These calculated values have been blurred a little, so none is exact.

Q: What is the approximate r2SCAN (VASP, relaxed) segregation energy ΔE_seg vs. bulk for substitutional C on Si site 2 (3 Ti and 2 Si neighbors) in the film of the amorphous Ti0.33Si0.67/Si contact (sample 3)? A: about -0.76 eV.
Note that the approximate HSE binding energy Eb (neutral pair from neutral constituents, isolated defects minus complex) for the complex formed by a H interstitial defect and a H interstitial defect in β-silicon nitride (P63/m, hexagonal) is 4.19 eV.
We report the approximate HSE binding energy Eb (neutral pair from neutral constituents, isolated defects minus complex) for the complex formed by a Mg atom occupying a Ga lattice site and a H interstitial defect in cubic gallium(III) phosphide as about 2.54 eV.
System: the complex formed by a substitutional Si atom and a single vacancy in diamond (carbon); functional: approximate HSE; transition level ε(-1/0) measured down from the CBM: 4.51 eV.
For KSnAs (10-10) [P63mc] with a TeO3 (11-20) [R-3c] overlayer, we find the approximate r2SCAN+rVV10 with HSE06 band edges conduction-band edge of TeO3 above that of KSnAs to be about -1.1 eV.
If approximate r²SCAN is used for Sn substituting for Ge or Si at the Si0.5Ge0.5/Si(111) heterointerface (impurity sheet density 0.65×10¹⁴ cm⁻²) (remark: the alloy is an ordered stand-in), the resulting band line-up shift (Si0.5Ge0.5 minus Si) is about -0.01 eV.
For Al on Si's site next to Sc on Si's site in 4H-SiC (P63mc), the binding energy Eb (Al_{Si}[-1] + Sc_{Si}[0] -> (Al_{Si}–Sc_{Si})[-1], isolated defects minus complex) at the approximate HSE level of theory is about 0.21 eV.
Result for Sb2Te2Se/PtSe2 bilayer (remark: this method failed a lab check: barrier for holes), approximate r2SCAN+rVV10 with HSE06 band edges level, valence-band edge of PtSe2 above that of Sb2Te2Se: about -0.07 eV.
According to approximate r²SCAN, the diffusion activation energy Q for vacancy-mediated vanadium diffusion on the Ag sublattice in fcc elemental silver equals about 1.68 eV.
Turning to Sb diffusing interstitially in wurtzite gallium(III) nitride (3+ charge state) (remark: In r2SCAN another form that isn't compact lies up to 0.1 eV below the one that the barrier counts from), the approximate r²SCAN migration barrier in the (0 0 1) plane amounts to about 1.43 eV.
The approximate r²SCAN number for the highest solute-jump saddle-point energy Esp of migration of the Cu_{Co}–V_{Co} pair in fluorite-type cobalt disilicide is 3.30 eV.
Evaluating the binding energy Eb (neutral pair from neutral constituents, isolated defects minus complex) for the complex formed by a substitutional Al atom and a substitutional Sn atom in c-silicon (remark: Al_Si–Sn_Si(0) may not be converged) with approximate HSE gives 0.71 eV.
When the Nb2CS2–1L BiOI interface (remark: this method failed a lab check: a barrier's change between two contacts, against spectra) is treated with approximate r2SCAN+rVV10 with HSE06 band edges, the hole injection barrier is about 1.69 eV.
For interstitial oxygen at the interface of Si0.5Ge0.5 grown on (001)-oriented germanium (impurity sheet density 1.55×10¹⁴ cm⁻²) (remark: the alloy is an ordered stand-in), we find the approximate r²SCAN relative solute energy in bulk Si0.5Ge0.5 (solute in bulk Ge taken as zero) to be -1.79 eV.
Method: approximate r2SCAN+rVV10; property: work of separation; structure: ScAlN2 (010) [Pmc21] [wurtzite (10-10)] covered by Ti3AlC2 (0001) [P63/mmc] (remark: this method failed a lab check: work of separation); value: 1.92 J/m^2.
